Surrogate-model predictions

## film of NiB(111) on BiOCl(001)
surrogate r²SCAN+rVV10 results
remark: this method failed a lab check: work of separation
work of separation (WoS): 0.32 J m⁻²

## film of Mo₅Si₃(110) on Hf₂S(101̄2)
surrogate r²SCAN+rVV10 results
work of separation (WoS): 3.66 J m⁻²

## film of ScSi(010) on RbLuSe₂(101̄4)
surrogate r²SCAN+rVV10 results
remark: this method failed a lab check: work of separation
work of separation (WoS): 0.95 J m⁻²

## Im-3m Ta(110) on P42/mnm RuO2(100)
surrogate r²SCAN+rVV10 results
work of separation (WoS): 5.36 J m⁻²